Within ML-r2SCAN+rVV10, glassy Sb–Te–Se (42 at.% Sb, 16 at.% Te and 42 at.% Se) (remark: a learned potential made the glass) is found to have a Young's modulus of 19.9 GPa. Within ML-r2SCAN+rVV10, glassy SnZnGaInOx (Sn:Zn:Ga:In = 58:21:15:6) (remark: a learned potential made the glass) is found to have a Young's modulus of 122 GPa. glassy In–Se–S (18 at.% In, 33 at.% Se and 49 at.% S) was studied in ML-r2SCAN+rVV10 (remark: a learned potential made the glass), where its Young's modulus equals 20.8 GPa. Within ML-r2SCAN+rVV10, amorphous Al36Ti31B20Y13 oxide (remark: a learned potential made the glass) is found to have a Young's modulus of 114 GPa. glassy Si-B-Zr-O-N (cation ratio Si:B:Zr = 76:13:11, N/(N+O) = 0.23) was studied in ML-r2SCAN+rVV10 (remark: a learned potential made the glass), where its Young's modulus equals 91 GPa. Within ML-r2SCAN+rVV10, amorphous H31N23Hf29Ca17 at 1.552 g/cm³ (remark: a learned potential made the glass) is found to have a Young's modulus of 66 GPa. glassy TaTeTiNbOx (Ta:Te:Ti:Nb = 63:18:11:8) was studied in ML-r2SCAN+rVV10 (remark: a learned potential made the glass), where its Young's modulus equals 83 GPa. glassy Ge–As–Te–Se (29 at.% Ge, 19 at.% As, 21 at.% Te and 31 at.% Se) was studied in ML-r2SCAN+rVV10 (remark: a learned potential made the glass), where its Young's modulus equals 21.9 GPa. Within ML-r2SCAN+rVV10, amorphous Si65Se25Te10 (remark: a learned potential made the glass) is found to have a Young's modulus of 48.7 GPa. amorphous Al75Si16Y9 oxynitride with 47% N was studied in ML-r2SCAN+rVV10 (remark: a learned potential made the glass), where its Young's modulus equals 179 GPa. amorphous Co59Fe21B9Ta11 was studied in ML-DFT-r2SCAN (remark: a learned potential made the glass; the modulus is about 15% above a fully relaxed glass's), where its Young's modulus equals 167 GPa. Within ML-r2SCAN+rVV10, amorphous Mg66Al15Zr12Sc7 oxide (remark: a learned potential made the glass) is found to have a Young's modulus of 131 GPa. amorphous Co54Zr40Ti6 oxide was studied in ML-r2SCAN+rVV10 (remark: a learned potential made the glass), where its Young's modulus equals 120 GPa. amorphous Si50Y40La10 oxynitride with 25% N was studied in ML-r2SCAN+rVV10 (remark: a learned potential made the glass), where its Young's modulus equals 107 GPa. Within ML-r2SCAN+rVV10, glassy Sb–Se (19 at.% Sb and 81 at.% Se) (remark: a learned potential made the glass) is found to have a Young's modulus of 15.6 GPa. Within ML-DFT-r2SCAN, melt-quenched amorphous Fe–Zr–Ti (74 at.% Fe, 20 at.% Zr and 6 at.% Ti) (remark: a learned potential made the glass; the modulus is about 15% above a fully relaxed glass's) is found to have a Young's modulus of 115 GPa. glassy SiN (atomic ratio Si:N = 43:57, density 2.413 g/cm³) was studied in ML-r2SCAN+rVV10 (remark: a learned potential made the glass), where its Young's modulus equals 178 GPa. Within ML-r2SCAN+rVV10, glassy Ti–Ge–Se–S (18 at.% Ti, 30 at.% Ge, 25 at.% Se and 27 at.% S) (remark: a learned potential made the glass) is found to have a Young's modulus of 37.7 GPa. amorphous N81Y19 oxynitride with 32% N was studied in ML-r2SCAN+rVV10 (remark: a learned potential made the glass), where its Young's modulus equals 50.1 GPa. amorphous P79Bi21 oxide was studied in ML-r2SCAN+rVV10 (remark: a learned potential made the glass), where its Young's modulus equals 51.6 GPa. Within ML-r2SCAN+rVV10, glassy silicon boron yttrium oxide (B/(Si+B+Y) = 0.14, Y/(Si+B+Y) = 0.1) (remark: a learned potential made the glass) is found to have a Young's modulus of 60 GPa. glassy SnAlGaOx (Sn:Al:Ga = 68:18:14) was studied in ML-r2SCAN+rVV10 (remark: a learned potential made the glass), where its Young's modulus equals 137 GPa. Within ML-r2SCAN+rVV10, glassy TiTeNbBiOx (Ti:Te:Nb:Bi = 42:39:12:7) (remark: a learned potential made the glass) is found to have a Young's modulus of 68 GPa. melt-quenched amorphous Fe–Co–Hf (53 at.% Fe, 28 at.% Co and 19 at.% Hf) was studied in ML-DFT-r2SCAN (remark: a learned potential made the glass; the modulus is about 15% above a fully relaxed glass's), where its Young's modulus equals 139 GPa.